Estimates for ideal, clean interfaces

Within ML-r2SCAN+rVV10, Pm-3m Pd3Sn(100) on P4/nmm PaAs2(001) is found to have an interfacial work of separation of 3.06 J/m^2.
Within ML-r2SCAN+rVV10, orthorhombic Nb2B3 (010) grown on tetragonal Ta2Se (001) is found to have an interfacial work of separation of 1.77 J/m^2.
Within ML-r2SCAN+rVV10, cubic LaSn3 (100) grown on cubic CaSe (100) (remark: this method failed a lab check: work of separation) is found to have an interfacial work of separation of 0.65 J/m^2.
Within ML-r2SCAN+rVV10, Fm-3m Au(111) on R-3m NiBr2(0001) (remark: this method failed a lab check: work of separation) is found to have an interfacial work of separation of 0.46 J/m^2.
Within ML-r2SCAN+rVV10, cubic PdCu3 (111) grown on hexagonal Zr (0001) is found to have an interfacial work of separation of 4.04 J/m^2.
Within ML-r2SCAN+rVV10, cubic LaTe (100) grown on cubic Sc3InN (100) is found to have an interfacial work of separation of 1.7 J/m^2.
Within ML-r2SCAN+rVV10, TaN (11-20) (P-62m) grown on α-Pa (110) is found to have an interfacial work of separation of 4.4 J/m^2.
Within ML-r2SCAN+rVV10, zinc-blende BeTe (110) grown on hexagonal K3P (10-10) is found to have an interfacial work of separation of 0.37 J/m^2.
P-6m2 ZrTe(11-20) on P-1 CaGe2O5(100) was studied in ML-r2SCAN+rVV10 (remark: this method failed a lab check: work of separation), where its interfacial work of separation equals 1.24 J/m^2.
Within ML-r2SCAN+rVV10, hexagonal VB2 (10-11) grown on cubic TaN (100) is found to have an interfacial work of separation of 2.98 J/m^2.
Within ML-r2SCAN+rVV10, Pm-3m TiRu(110) on F-43m GaSb(110) (remark: this method failed a lab check: work of separation) is found to have an interfacial work of separation of 2.62 J/m^2.
Within ML-r2SCAN+rVV10, Cmcm CaTi2O4(001) on I4/m Zr5Te4(110) is found to have an interfacial work of separation of 0.91 J/m^2.
Within ML-r2SCAN+rVV10, Pm-3m HfRu(110) on P-3m1 Mg3Sb2(0001) (remark: this method failed a lab check: work of separation) is found to have an interfacial work of separation of 1.97 J/m^2.
trigonal BaSb2O6 (10-12) grown on chalcopyrite CaGeN2 (001) was studied in ML-r2SCAN+rVV10, where its interfacial work of separation equals 2.2 J/m^2.
bcc Ta (111) grown on 4H-CdBr2 (0001) was studied in ML-r2SCAN+rVV10 (remark: this method failed a lab check: work of separation), where its interfacial work of separation equals 0.77 J/m^2.
rhombohedral Ga3PO7 (11-20) grown on MoSi2-type OsAl2 (001) was studied in ML-r2SCAN+rVV10, where its interfacial work of separation equals 2.72 J/m^2.
Fm-3m Co(111) on F-43m InAs(111)A was studied in ML-r2SCAN+rVV10 (remark: this method failed a lab check: work of separation), where its interfacial work of separation equals 2.28 J/m^2.
cubic LaB6 (111) grown on bcc Na (111) was studied in ML-r2SCAN+rVV10, where its interfacial work of separation equals 1.09 J/m^2.
Within ML-r2SCAN+rVV10, β-Ta2N (0001) grown on cubic MgAg (110) is found to have an interfacial work of separation of 3.05 J/m^2.
I4/mmm Bi2O2Se(103) on P63/mmc CuAlO2(10-10) was studied in ML-r2SCAN+rVV10, where its interfacial work of separation equals 0.9 J/m^2.
Ccce AuSn4(010) on C2/m Al2O3(100) was studied in ML-r2SCAN+rVV10 (remark: this method failed a lab check: work of separation), where its interfacial work of separation equals 0.33 J/m^2.
Within ML-r2SCAN+rVV10, Fm-3m Pd(100) on P42/mnm RuO2(101) is found to have an interfacial work of separation of 2.31 J/m^2.
Within ML-r2SCAN+rVV10, the W (110)/Y-ended YB2 (11−21) (aluminium diboride type) interface (remark: this method has passed no lab check, and failed one on pairs that react) is found to have an interfacial work of separation of 2.39 J/m^2.
cubic TaIr3 (100) grown on cubic TiC (100) was studied in ML-r2SCAN+rVV10, where its interfacial work of separation equals 4.09 J/m^2.
C2/m CoGe(110) on I4/mmm La2BiO2(103) was studied in ML-r2SCAN+rVV10, where its interfacial work of separation equals 1.54 J/m^2.
R-3m Sb(01-15) on P63mc CdS(11-20) was studied in ML-r2SCAN+rVV10 (remark: this method failed a lab check: work of separation), where its interfacial work of separation equals 0.45 J/m^2.
hexagonal LaCu2 (10-10) grown on tetragonal CrO2 (100) was studied in ML-r2SCAN+rVV10, where its interfacial work of separation equals 3.2 J/m^2.
Within ML-r2SCAN+rVV10, the Pt (001)/ZrO2 (100) (polar orthorhombic hafnia structure) interface (remark: this method failed a lab check: a work of adhesion's change between two substrates) is found to have an interfacial work of separation of 1.47 J/m^2.
Heusler Co2MnGe (110) grown on tetragonal AgGaS2 (101) was studied in ML-r2SCAN+rVV10 (remark: this method failed a lab check: work of separation), where its interfacial work of separation equals 1.68 J/m^2.
Within ML-r2SCAN+rVV10, trigonal Ti2O (01-11) grown on tetragonal FeF2 (101) (remark: this method failed a lab check: work of separation) is found to have an interfacial work of separation of 2.24 J/m^2.
Mg(0001) on Pd-ended PdCoO2(0001) (delafossite structure) was studied in ML-r2SCAN+rVV10 (remark: this method has passed no lab check, and failed one on pairs that react), where its interfacial work of separation equals 3.84 J/m^2.
Pm-3m RuAl(110) on Pm-3m HoTl(100) was studied in ML-r2SCAN+rVV10, where its interfacial work of separation equals 3.34 J/m^2.